Values estimated by a neural network for known or invented materials

PdSc2Si2 (C2/m, #12) was studied in ML-r²SCAN, where its predicted band gap equals 0.0 eV.